Learned estimates of DFT results for materials that may not exist (not calculations)

* SrHfO3/PbHfO3 grown on PrScO3(001): an ML model of a dielectric-dependent hybrid + spin-orbit coupling (remark: this method failed a lab check) valence band offset of SrHfO3 with respect to PbHfO3 -1.26 eV
* Si1−xGex (x = 0.53125)/Si1−xGex (x = 0.25) grown on Ge(110): ML-HSE06 + spin-orbit coupling (remark: this method failed a lab check) valence band offset of Si0.46875Ge0.53125 with respect to Si0.75Ge0.25 0.15 eV